Machine-learning estimates for real and hypothetical materials (not simulated directly)

amorphous Ge25Sb40Se35
functional: ML-r2SCAN+rVV10
remark: a learned potential made the glass
formation energy: 0.0 eV/atom